Approximate values from a learned model for known or invented materials.

film of rhombohedral KPrO₂(0001) on trigonal CaI₂(0001) / ML-r2SCAN+rVV10 (remark: this method failed a lab check) / work of separation per unit area 0.12 J m-2
film of fcc Au(111) on orthorhombic RuP₂(010) / ML-r2SCAN+rVV10 (remark: this method failed a lab check) / work of separation per unit area 1.86 J m-2
film of cubic HfRu(110) on cubic BeSe(100) / ML-r2SCAN+rVV10 (remark: this method failed a lab check) / work of separation per unit area 1.96 J m-2
film of hexagonal Re(101̄1) on rhombohedral MgCN₂(011̄2) / ML-r2SCAN+rVV10 (remark: this method failed a lab check) / work of separation per unit area 1.12 J m-2
P63/mmc MoTe2(0001) on P-3m1 CaMg2As2(0001) / ML-r2SCAN+rVV10 (remark: this method failed a lab check) / work of separation per unit area 0.43 J m-2
film of hexagonal MoSe₂(0001) on cubic AlAs(100), lattice match 2 / ML-r2SCAN+rVV10 (remark: this method failed a lab check) / work of separation per unit area 0.35 J m-2
P42/mnm GeO2(110) on Fm-3m TiC(100) / ML-r2SCAN+rVV10 (remark: this method failed a lab check) / work of separation per unit area 1.07 J m-2
film of tetragonal ZrO₂(101) on rhombohedral YOF(0001) / ML-r2SCAN+rVV10 (remark: this method failed a lab check) / work of separation per unit area 1.45 J m-2
film of cubic RbHgF₃(100) on hexagonal CdS(112̄0) / ML-r2SCAN+rVV10 (remark: this method failed a lab check) / work of separation per unit area 1.06 J m-2
film of monoclinic MgWO₄(010) on rhombohedral RbYS₂(101̄4) / ML-r2SCAN+rVV10 (remark: this method failed a lab check) / work of separation per unit area 0.65 J m-2
film of anti-ThCr2Si2-type La₂BiO₂(101) on cubic NiAl(110), lattice match 2 / ML-r2SCAN+rVV10 (remark: this method failed a lab check) / work of separation per unit area 1.29 J m-2
Im-3m K(110) on F-43m BeTe(100) / ML-r2SCAN+rVV10 (remark: this method failed a lab check) / work of separation per unit area 0.84 J m-2
Fm-3m Ir(100) on I4/mmm Pt2Si(112) / ML-r2SCAN+rVV10 (remark: this method failed a lab check) / work of separation per unit area 4.44 J m-2
film of cubic YP(100) on cubic AlSb(110), lattice match 2 / ML-r2SCAN+rVV10 (remark: this method failed a lab check) / work of separation per unit area 0.63 J m-2
film of cubic MgAg(111) on tetragonal CuBSe₂(101) / ML-r2SCAN+rVV10 (remark: this method failed a lab check) / work of separation per unit area 1.39 J m-2
film of face-centered cubic Ag(100) on monoclinic TaON(100) / ML-r2SCAN+rVV10 (remark: this method failed a lab check) / work of separation per unit area 0.95 J m-2
film of hexagonal NiAs(101̄0) on tetragonal CoPt(001) / ML-r2SCAN+rVV10 (remark: this method failed a lab check) / work of separation per unit area 3.01 J m-2
film of tetragonal TaMoN(001) on orthorhombic BiVO₄(001) / ML-r2SCAN+rVV10 (remark: this method failed a lab check) / work of separation per unit area 1.53 J m-2
P63/mmc Zr(10-11) on P-3m1 Ge2Sb2Te5(0001) / ML-r2SCAN+rVV10 (remark: this method failed a lab check) / work of separation per unit area 2.29 J m-2
film of cubic RbF(100) on tetragonal AlGaAs₂(100) [zincblende (110)] / ML-r2SCAN+rVV10 (remark: this method failed a lab check) / work of separation per unit area 0.28 J m-2
Fm-3m TiN(100) on P63/mmc SrCuAs(10-10) / ML-r2SCAN+rVV10 (remark: this method failed a lab check) / work of separation per unit area 0.83 J m-2
film of orthorhombic SrNbO₃(010) on orthorhombic BaAg₂(011) / ML-r2SCAN+rVV10 (remark: this method failed a lab check) / work of separation per unit area 1.34 J m-2
Fm-3m CaF2(110) on R-3 ZnTiO3(10-14) / ML-r2SCAN+rVV10 (remark: this method failed a lab check) / work of separation per unit area 0.87 J m-2
R-3m RbTbSe2(0001) on Fm-3m Li2O(111) / ML-r2SCAN+rVV10 (remark: this method failed a lab check) / work of separation per unit area 0.16 J m-2
film of cubic NaF(100) on anti-ThCr2Si2-type Gd₂BiO₂(001) / ML-r2SCAN+rVV10 (remark: this method failed a lab check) / work of separation per unit area 0.57 J m-2
film of hexagonal Sm(0001) on rhombohedral In₅Cl₉(011̄2) / ML-r2SCAN+rVV10 (remark: this method failed a lab check) / work of separation per unit area 2.23 J m-2
film of tetragonal AgInSe₂(101) on cubic Ge(100), lattice match 2 / ML-r2SCAN+rVV10 (remark: this method failed a lab check) / work of separation per unit area 1.09 J m-2
film of fcc Rh(100) on cubic AlSb(100) / ML-r2SCAN+rVV10 (remark: this method failed a lab check) / work of separation per unit area 3.94 J m-2
Pbca HfO2(010) on Imma Zn2SnO4(001) [spinel (100)] / ML-r2SCAN+rVV10 (remark: this method failed a lab check) / work of separation per unit area 2.11 J m-2
film of fcc Pd(111) on cubic C(111) / ML-r2SCAN+rVV10 (remark: this method failed a lab check) / work of separation per unit area 5.15 J m-2
P42/mnm MgF2(100) on F-43m LuNiSb(110) / ML-r2SCAN+rVV10 (remark: this method failed a lab check) / work of separation per unit area 0.83 J m-2
Im-3m Li(110) on I-42m Cu2CdGeSe4(103) / ML-r2SCAN+rVV10 (remark: this method failed a lab check) / work of separation per unit area 1.99 J m-2